1. Y4AlFe3BOs3C3 (Pmmn): ML-r²SCAN plasma frequency ωp 1.80 eV
2. Cr2IrTe6 (C2/m): ML-r²SCAN plasma frequency ωp 2.46 eV
3. Sn4PtNiLa2 (Amm2): ML-r²SCAN plasma frequency ωp 3.66 eV
4. AuTiSi2 (Cmcm): ML-r²SCAN plasma frequency ωp 3.47 eV
5. MoNbSi (P-62m): ML-r²SCAN plasma frequency ωp 2.33 eV
6. FeHo3C3 (Cmcm): ML-r²SCAN plasma frequency ωp 1.84 eV
7. Ba5Ti18Sn6Bi6Pd (R-3m): ML-r²SCAN plasma frequency ωp 1.43 eV
8. Ir5YSi2 (Immm): ML-r²SCAN plasma frequency ωp 4.09 eV
9. NbTi3Hf (P-1): ML-r²SCAN plasma frequency ωp 2.54 eV
10. Ta4S9 (P-3): ML-r2SCAN+rVV10 plasma frequency ωp 2.14 eV
11. Hf8B3As2N3 (P-3m1): ML-r²SCAN plasma frequency ωp 2.92 eV
12. BaCo4Ge6 (I-42m): ML-r²SCAN plasma frequency ωp 2.39 eV